Surrogate-model predictions

HfSi2 (001) [Cmcm] on top of In (001) [I4/mmm]; ML-r²SCAN+rVV10; ideal work of separation (W_sep): 1.5 J m-2
PtSe2 (0001) [P-3m1] on top of LaCd (100) [Pm-3m]; ML-r²SCAN+rVV10; ideal work of separation (W_sep): 2.36 J m-2
Fm-3m HfC(100) on P42/nmc HfO2(001); ML-r²SCAN+rVV10 (remark: this method failed a lab check: work of separation); ideal work of separation (W_sep): 1.86 J m-2
GeTe (11-20) [R3m] on top of MgGeN2 (100) [Pna2_1]; ML-r²SCAN+rVV10; ideal work of separation (W_sep): 1.03 J m-2
Sr2GeSe4 (010) [Ama2] on top of GeTe (11-20) [R3m]; ML-r²SCAN+rVV10; ideal work of separation (W_sep): 0.52 J m-2
FeAl6 (111) [Cmcm] on top of MgV2O6 (001) [C2/m]; ML-r²SCAN+rVV10 (remark: this method failed a lab check: work of separation); ideal work of separation (W_sep): 1.64 J m-2
Pm-3m ScPt(110) on I41/amd YSi2(001); ML-r²SCAN+rVV10; ideal work of separation (W_sep): 2.48 J m-2
WC (11-20) [P-6m2] on top of Ti5Si3 (0001) [P6_3/mcm]; ML-r²SCAN+rVV10; ideal work of separation (W_sep): 4.29 J m-2
TiGe2 (111) [Fddd] on top of CaZn2As2 (10-11) [P-3m1]; ML-r²SCAN+rVV10 (remark: this method failed a lab check: work of separation); ideal work of separation (W_sep): 0.7 J m-2
IrSi (011) [Pnma] on top of TbHg (100) [Pm-3m]; ML-r²SCAN+rVV10; ideal work of separation (W_sep): 3.6 J m-2
LaInO3 (010)–Ca (001) interface; ML-r²SCAN+rVV10 (remark: this method failed a lab check: a work of adhesion's change between two substrates); separation work: 3.39 J m-2
InP (110) [F-43m] on top of MgH2 (110) [P4_2/mnm]; ML-r²SCAN+rVV10; ideal work of separation (W_sep): 0.55 J m-2
Co2B (110) [I4/mcm] on top of TiC (100) [Fm-3m]; ML-r²SCAN+rVV10; ideal work of separation (W_sep): 3.56 J m-2
CoS2 (100) [Pa-3] on top of MnAl (001) [P4/mmm]; ML-r²SCAN+rVV10; ideal work of separation (W_sep): 3.2 J m-2
TiW (100) [Fd-3m] [bcc (100)] on top of CuS (0001) [P6_3/mmc]; ML-r²SCAN+rVV10; ideal work of separation (W_sep): 5.1 J m-2
Mo2N (101)–La (111) interface; ML-r²SCAN+rVV10 (remark: this method has passed no lab check, and failed one on pairs that react); separation work: 3.45 J m-2